Estimates, from a fitted model

For each compound: ML-estimated thermal conductivity κ [W/(m K)]; ML-estimated bulk modulus [GPa]; ML-estimated Debye temperature [K]; ML-estimated energy of formation [eV/at.]
FeZn₃H₇NO₆: 1.93, 56, 381, -1.18
ZrHg3I3Br7: 0.319, 12.4, 103, -0.82
As₀.₉₅Bi₀.₀₅: 2.24, 45.7, 259, -0.01
Ca₆Cd₂Sb₂PdO₁₅: 1.66, 132, 441, -2.36
Nd3SbRuO8: 2.09, 153, 407, -2.79
BaPdP₂ (barium palladium phosphide): 11.5, 67, 277, -0.89
MnMgSi₂O₇: 5.0, 134, 685, -2.83
Ba₂B₂S₅ (Pnma, no. 62): 1.33, 32.3, 234, -1.45